Estimated by a model fitted to DFT

We ran ML-predicted r2SCAN+rVV10 on Fm-3m ScB12(110) on Fm-3m PbS(110) (remark: this method failed a lab check: work of separation) and found that its work of interfacial separation is 1.8 J/m^2.
We ran ML-predicted r2SCAN+rVV10 on the Fd-3m magnesium aluminate (100)/P4/nmm bismuth oxyiodide (001) interface and found that its work of interfacial separation is 0.3 J/m^2.
We ran ML-predicted r2SCAN+rVV10 on the C2/m tantalum diarsenide (10-1)/F-43m silver iodide (110) interface (remark: this method failed a lab check: work of separation) and found that its work of interfacial separation is 0.4 J/m^2.
When the Pa-3 palladium diarsenide (110)/Cmcm YGe(010) interface is calculated with ML-predicted r2SCAN+rVV10, the work of interfacial separation is 2.2 J/m^2.
When P4/mbm YB4(100) on P21/m Pt6Si5(001) is calculated with ML-predicted r2SCAN+rVV10, the work of interfacial separation is 3 J/m^2.
When the P6_3/mmc magnesium(0001)/Pm-3m VIr3(100) interface is calculated with ML-predicted r2SCAN+rVV10, the work of interfacial separation is 3.8 J/m^2.
When the R-3 bismuth triiodide (01-12)/P-43m copper niobium sulfide (110) interface is calculated with ML-predicted r2SCAN+rVV10, the work of interfacial separation is 0.6 J/m^2.
When the Pm-3m TbMg(100)/Cmc2_1 Ca3Ti2O7(100) interface is calculated with ML-predicted r2SCAN+rVV10 (remark: this method failed a lab check: work of separation), the work of interfacial separation is 2.1 J/m^2.
We ran ML-predicted r2SCAN+rVV10 on the Fm-3m scandium dodecaboride (111)/R-3 calcium hexafluoroplatinate (11-20) interface (remark: this method failed a lab check: work of separation) and found that its work of interfacial separation is 2.5 J/m^2.
When the R-3m boron suboxide (0001)/R-3m Ba3P2O8(0001) interface is calculated with ML-predicted r2SCAN+rVV10, the work of interfacial separation is 0.5 J/m^2.
We ran ML-predicted r2SCAN+rVV10 on the P-62m tantalum nitride (10-10)/R-3m RbSmSe2(10-14) interface (remark: this method failed a lab check: work of separation) and found that its work of interfacial separation is 1.7 J/m^2.
When the P6_3/mmc carbon(0001)/P3_121 gallium arsenate (0001) interface is calculated with ML-predicted r2SCAN+rVV10 (remark: this method failed a lab check: work of separation), the work of interfacial separation is 0.4 J/m^2.
When the Pm-3m CoGa(110)/C2/m tantalum diarsenide (10-1) interface is calculated with ML-predicted r2SCAN+rVV10, the work of interfacial separation is 1.6 J/m^2.
We ran ML-predicted r2SCAN+rVV10 on the P6_422 tantalum disilicide (10-11)/P6_3/mmc samarium(0001) interface and found that its work of interfacial separation is 3 J/m^2.
When the P-42_1c tetrapalladium sulfide (001)/R-3m cadmium cyanamide (01-12) interface is calculated with ML-predicted r2SCAN+rVV10 (remark: this method failed a lab check: work of separation), the work of interfacial separation is 1.3 J/m^2.
When the Pm-3m ThRh3(111)/Fd-3m zinc chromite (111) interface is calculated with ML-predicted r2SCAN+rVV10 (remark: this method failed a lab check: work of separation), the work of interfacial separation is 2.7 J/m^2.